ML estimates for materials that may not exist.

We ran ML-DFT-r2SCAN on Ba₂NiGe₂ in C2/c, monoclinic and found that its estimated VBM–CBM gap is 0.0 eV.

We ran ML-DFT-r2SCAN on SiO₂/HfO₂ (amorphous, oxide dipole layer with Ge/Tc = 75/25) (remark: a learned potential made the glass; this method failed a lab check; the HfO2 is largely crystalline) and found that its Vth change is -0.18 V.